Estimated by a model fitted to DFT

Compound	Functional	Remark	Work of separation [J m-2]
zirconium monosulfide (001)/tantalum monoboride (001) interface	ML-predicted r2SCAN+rVV10	-	2.05
barium(110) in contact with osmium dioxide (101)	ML-predicted r2SCAN+rVV10	this method has passed no lab check, and failed one on pairs that react	2.42
dititanium oxide (10-10)/ditungsten carbide (010) interface	ML-predicted r2SCAN+rVV10	-	5.52
titanium nitride (100)/Bi2GeTe4(0001) interface	ML-predicted r2SCAN+rVV10	this method failed a lab check: work of separation	0.6
CdZnTe2(100) [zincblende (110)]/OsAl2(001) interface	ML-predicted r2SCAN+rVV10	-	0.92
CuPd(110) on Li2SiO3(100) (lithium metasilicate structure)	ML-predicted r2SCAN+rVV10	this method failed a lab check: a work of adhesion's change between two substrates	0.66
hexagonal lanthanum(0001)/Y4C5(110) interface	ML-predicted r2SCAN+rVV10	-	2.05
Cmce Ga(100) on Cmmm BiTi8O7(010)	ML-predicted r2SCAN+rVV10	-	1.43
ditantalum boride (001)/VNi3(001) interface	ML-predicted r2SCAN+rVV10	-	6.13
dihafnium sulfide (0001)/indium nitride (0001)A interface	ML-predicted r2SCAN+rVV10	this method failed a lab check: work of separation	4.13
yttrium dodecaboride (110)/cubic carbon(100) interface	ML-predicted r2SCAN+rVV10	this method failed a lab check: work of separation	5.24
HgIn(01-12)/sodium chloride (100) interface	ML-predicted r2SCAN+rVV10	this method failed a lab check: work of separation	0.28
platinum manganese (101)/NdCd(111) interface	ML-predicted r2SCAN+rVV10	-	2.88
Ti2AlN(0001)/PtIn2(110) interface	ML-predicted r2SCAN+rVV10	-	3.47
Pm-3m Na3OCl(110) on P63/mmc GaS(0001)	ML-predicted r2SCAN+rVV10	-	0.3
platinum(001) in contact with Ta-terminated ditantalum boride (001)	ML-predicted r2SCAN+rVV10	this method has passed no lab check, and failed one on pairs that react	6.32
Fm-3m LaMg3(110) on P63/mmc Co(0001)	ML-predicted r2SCAN+rVV10	-	3
rhodium(111) in contact with Co-terminated cobalt monosilicide (111)	ML-predicted r2SCAN+rVV10	this method has passed no lab check, and failed one on pairs that react	4.25
LaRu2(110)/digallium pentatelluride (101) interface	ML-predicted r2SCAN+rVV10	this method failed a lab check: work of separation	2.66
copper(100)/barium hexafluorosilicate (10-10) interface	ML-predicted r2SCAN+rVV10	this method failed a lab check: work of separation	0.31
Ru2Si(100)/cobalt aluminide (100) interface	ML-predicted r2SCAN+rVV10	-	5.23
niobium(100)/RuGe(100) interface	ML-predicted r2SCAN+rVV10	this method failed a lab check: work of separation	4.47
niobium(110) in contact with tungsten trioxide (−101)	ML-predicted r2SCAN+rVV10	this method failed a lab check: a work of adhesion's change between two substrates	1.88
Be(0001) on Sc2O3(110) (bixbyite structure)	ML-predicted r2SCAN+rVV10	this method failed a lab check: a work of adhesion's change between two substrates	1.38
germanium(100)/magnesium aluminate (100) interface	ML-predicted r2SCAN+rVV10	-	1.48
Os(0001) on PbO(001) (litharge structure)	ML-predicted r2SCAN+rVV10	this method failed a lab check: a work of adhesion's change between two substrates	1.07
Hf5Si3(10-10)/bismuth metasilicate (110) interface	ML-predicted r2SCAN+rVV10	this method failed a lab check: work of separation	3.42
P4/mmm TiAl(001) on P-6m2 TaN(10-10)	ML-predicted r2SCAN+rVV10	-	5.37
boron subarsenide (01-12)/Hf2N2S(0001) interface	ML-predicted r2SCAN+rVV10	-	1.96
tantalum(110) in contact with zinc blende-structured silicon carbide (110)	ML-predicted r2SCAN+rVV10	this method failed its lab check	4.07
ScRh3(100)/HfW2(111) interface	ML-predicted r2SCAN+rVV10	-	6.22
Ni2In3(10-10)/zinc oxide (10-10) interface	ML-predicted r2SCAN+rVV10	this method failed a lab check: work of separation	1.56